{"compound": "chalcopyrite MgGeP₂", "system": "Al(Ge) defect", "method": "an ML model of the study of a defect (r²SCAN, against HSE06's band edges)", "remark": "further charges may be stable", "formation energy of the defect with the Fermi level at mid-gap, under growth conditions that favour it [eV]": 0.43}
{"compound": "Ag₃Ba", "space_group": "P2/m", "method": "ML-r²SCAN, from the Fermi surface", "direction-averaged plasma frequency [eV]": 4.08}
{"compound": "ScB₂ on top of 6H-SiC(0001̄)", "method": "ML-r2SCAN", "interface energy per unit area [J/m2]": 0.82}
{"compound": "BiNaCs₂F₆", "space_group": "Fm3̄m", "method": "ML-HSE06", "electronic part of the relative permittivity (εel)": 2.34}
{"compound": "Au(Pt) alloy at 450 K", "method": "ML-r2SCAN", "ΔG_seg at grain boundaries [eV]": -0.06}
{"compound": "LuCoO₃ (210) surface", "space_group": "F4̄3m", "method": "ML-r2SCAN", "ionization energy [eV]": 4.71}
{"compound": "ZrAs on top of β-Ga₂O₃(100)", "method": "ML-r2SCAN", "interface energy per unit area [J/m2]": -2.11}
{"compound": "PtNi₄ (101) surface", "space_group": "I4/m", "method": "ML-r²SCAN+rVV10", "electron work function [eV]": 4.58}
{"compound": "MgScN₂ (110) surface", "space_group": "P4/mmm", "method": "an ML model of the study of adsorption in HSE06 (starting from r²SCAN's structures)", "energy of hydrogen adsorption with the Heyd–Scuseria–Ernzerhof (HSE06) functional [eV]": -1.72}
{"compound": "Bi₃InBa₃", "space_group": "P6₃/m", "method": "ML-r2SCAN", "high-frequency dielectric constant ε∞ (r2SCAN)": 9.8}
{"compound": "GaTa₄O₃", "space_group": "P6₃/mmc", "method": "ML-r2SCAN", "incompressibility [GPa]": 236}
{"compound": "Rh₃AsSe₃", "space_group": "P6₃/m", "method": "ML-PBEsol+SOC", "bulk resistivity at room temperature [micro-ohm cm]": 97}
{"compound": "Ru₃Ti₂Hf (100) surface", "space_group": "P4/mmm", "method": "ML-r2SCAN", "surface energy [J/m2]": 2.90}
{"compound": "NaTaO₃(120) (orthorhombic perovskite structure)/Re(0001) interface", "method": "ML-r²SCAN+rVV10", "remark": "this method failed a lab check", "interfacial cleavage energy [J/m2]": 1.21}
{"compound": "1L-arsenene in contact with V(110)", "method": "ML-r²SCAN+rVV10", "unrelaxed work of separation W_sep [J/m2]": 2.90}
{"compound": "amorphous Si62B38 oxynitride with 50% N", "method": "ML-r2SCAN", "remark": "a learned potential made the glass", "static relative permittivity": 5.30}
{"compound": "melt-quenched amorphous Te₀.₃₄La₀.₃Sc₀.₂₇Ta₀.₀₉O₁.₇₆", "method": "an ML model of a learned potential", "ρ [g/cm^3]": 5.33}
{"compound": "Sn-ended CaSnO₃(010) (orthorhombic perovskite structure)/Mo(110) interface", "method": "ML-r²SCAN+rVV10 with HSE06 band edges", "φBn [eV]": 0.72}
{"compound": "Sc", "space_group": "P6/mmm", "system": "dilute C solute", "method": "ML-r2SCAN", "enthalpy of solution from the pure element [eV]": -0.31}
{"compound": "NbKH₂F₈", "space_group": "P1̄", "method": "ML-r²SCAN+rVV10", "hole effective mass mp* [m_e]": 22.2}
{"compound": "ZrIr₃(110)/Th₂N₂Te(103) stack", "method": "ML-r²SCAN+rVV10 with HSE06 band edges", "remark": "this method failed a lab check", "φBn [eV]": 1.14}
{"compound": "MoBa₂O₄", "space_group": "Pnma", "method": "ML-r2SCAN", "electronic part of the relative permittivity (εel)": 4.85}
{"compound": "Cu₃Bi₂O₆", "space_group": "Cccm", "method": "ML-PBEsol", "E_f [eV atom⁻¹]": -0.83}
{"compound": "La2Bi2O7", "space_group": "P21", "method": "ML-HSE06", "electronic part of the relative permittivity (εel)": 4.91}
{"compound": "Zn₅CuRh₆ (121) surface", "space_group": "Immm", "method": "ML-r2SCAN", "surface energy [J/m2]": 1.87}
{"compound": "melt-quenched amorphous W₀.₂₉As₀.₁₉Sb₀.₂₂Te₀.₃", "method": "ML-r²SCAN+rVV10", "remark": "a learned potential made the glass", "elastic modulus [GPa]": 47.9}
{"compound": "1L-MoS₂ in contact with 1T-TaS₂", "method": "ML-r²SCAN+rVV10 with HSE06 band edges", "remark": "this method failed a lab check", "φBn [eV]": 1.06}
{"compound": "melt-quenched amorphous Zn₀.₈₁Zr₀.₁₉O₁.₁₉", "method": "ML-r²SCAN+rVV10", "remark": "a learned potential made the glass", "ρ [g/cm^3]": 5.52}
{"compound": "HgGa₆Sc₂S₁₄", "space_group": "P2₁/m", "method": "ML-r2SCAN", "hole effective mass mp* [m_e]": 2.47}
{"compound": "Ni₂Gd₂O₅", "space_group": "R32", "method": "ML-r²SCAN+U and HSE06", "static dielectric constant κ": 18.2}
{"compound": "K3Sm3Mg6Se8S4", "space_group": "R-3m", "method": "ML-HSE06", "remark": "4f levels left out", "estimated band-gap energy [eV]": 2.71}
{"compound": "amorphous Ca48Hf38Sc14 oxide", "method": "ML-r²SCAN+rVV10", "remark": "a learned potential made the glass", "ΔEf [eV atom⁻¹]": -3.52}